Machine-learning estimates, not calculations

crystal & space group & system & theory & result \\
\hline
Hf0.5Zr0.5O2 in hafnia's polar orthorhombic form, with Hf and Zr in alternate (001) planes & - & tantalum in place of one zirconium atom beside scandium on the zirconium site & ML-estimated HSE06 & binding energy at E_F = the conduction band's bottom -0.37 eV \\
β-Ga2O3 & - & single Hf atom replacing Ga as a nearest neighbour of the Ni-on-Ga substitution & surrogate HSE06 & binding energy, neutral complex from neutral partners 3.1 eV \\
sapphire (Al2O3) & - & Mg occupying one Al site next to a single Cr interstitial & surrogate HSE06 & binding energy (positive if they attract) (Mg_Al(-1) + Cr_i(+2) → Mg_Al–Cr_i(+1)) 1.18 eV \\
α-quartz SiO2 & - & nearest-neighbor pair of an extra, interstitial potassium atom and sodium at a silicon site & ML-HSE06 & energy gain upon Na_Si(-2) + K_i(+1) → Na_Si–K_i(-1) 3.12 eV \\
2H-MoS2 & P63/mmc & Zr_Mo-K_i complex & ML-estimated HSE06 & complex binding energy with E_F at the conduction band's bottom 0.8 eV \\
wurtzite GaN & - & substitutional arsenic on the nitrogen sublattice paired with substitutional chlorine on the nitrogen sublattice & ML-HSE06 & binding energy (Fermi level at mid-gap) 0.03 eV \\
ferroelectric orthorhombic HfO2 & - & first-neighbour pair formed by the Li_Hf substitutional defect and In on the Hf sublattice & surrogate HSE06 & association energy for In_Hf(-1) + Li_Hf(0) → In_Hf–Li_Hf(-1) 0.55 eV \\
beta-Si3N4 & - & single Y atom replacing Si directly beside an empty N lattice site & ML-predicted HSE06 & pair binding energy (Y_Si(-1) + v_N(+1) → Y_Si–v_N(0)) 2.72 eV \\